Learned estimates of DFT results for real and hypothetical materials (not simulated directly):

Compound & Theory & Mass density [g/cc] \\
\hline
amorphous Y–Al–Ta–O–N (18.1 at.% Y, 15.7 at.% Al, 6.4 at.% Ta, 46.1 at.% O and 13.8 at.% N) & an ML model of a learned potential & 5.11 \\
amorphous GeSiAsSe (atomic ratio Ge:Si:As:Se = 8:8:5:79) & an ML model of a learned potential & 3.80 \\
amorphous Si–La–Ti–Al–O (18.3 at.% Si, 12.9 at.% La, 2.5 at.% Ti, 2.2 at.% Al and 64.2 at.% O) & an ML model of a learned potential & 3.99 \\
amorphous Si–La–O (21.7 at.% Si, 13.9 at.% La and 64.3 at.% O) & an ML model of a learned potential & 4.00 \\
amorphous Si–Ti–Y–O (16.1 at.% Si, 12.3 at.% Ti, 5.8 at.% Y and 65.7 at.% O) & an ML model of a learned potential & 3.36 \\
amorphous Ge–Ta–Y–O (16.7 at.% Ge, 11.3 at.% Ta, 4.2 at.% Y and 67.8 at.% O) & an ML model of a learned potential & 4.98 \\
amorphous GeTeSeS (atomic ratio Ge:Te:Se:S = 16:24:16:44) & an ML model of a learned potential & 3.69 \\
amorphous Si–Al–La–O–N (24.4 at.% Si, 9.7 at.% Al, 4.7 at.% La, 42.8 at.% O and 18.4 at.% N) & an ML model of a learned potential & 3.25 \\
amorphous Al55La41Si4 oxide & an ML model of a learned potential & 4.50 \\
amorphous As54Ta46 oxide & an ML model of a learned potential & 5.06 \\
amorphous Si42La29Y29 oxide & an ML model of a learned potential & 4.53 \\
amorphous GeAsSbTeSe (atomic ratio Ge:As:Sb:Te:Se = 14:31:10:39:6) & an ML model of a learned potential & 5.23 \\
amorphous GaGeSe (atomic ratio Ga:Ge:Se = 30:6:64) & an ML model of a learned potential & 4.44 \\
amorphous GeSbTeS (atomic ratio Ge:Sb:Te:S = 10:5:10:75) & an ML model of a learned potential & 2.89 \\
amorphous Si–Sr–Ti–O (16.6 at.% Si, 13.2 at.% Sr, 7.9 at.% Ti and 62.3 at.% O) & an ML model of a learned potential & 3.49 \\
amorphous SbTeSe (atomic ratio Sb:Te:Se = 23:48:29) & an ML model of a learned potential & 5.63 \\
amorphous Si–Sr–O–N (20.4 at.% Si, 20.4 at.% Sr, 55 at.% O and 4.1 at.% N) & an ML model of a learned potential & 3.61 \\
amorphous Si50La36Ta14 oxide & an ML model of a learned potential & 4.67 \\
amorphous La63As37 oxide & an ML model of a learned potential & 5.40 \\
amorphous Si51Sr49 oxynitride with 35% N & an ML model of a learned potential & 3.73 \\
amorphous Si15Te85 & an ML model of a learned potential & 5.14 \\
amorphous GeAsSeS (atomic ratio Ge:As:Se:S = 37:23:6:34) & an ML model of a learned potential & 3.88 \\
amorphous GeAsSb (atomic ratio Ge:As:Sb = 19:40:41) & an ML model of a learned potential & 5.41 \\
amorphous La–Si–Al–O–N (20.3 at.% La, 14.4 at.% Si, 5.2 at.% Al, 46.3 at.% O and 13.8 at.% N) & an ML model of a learned potential & 4.88 \\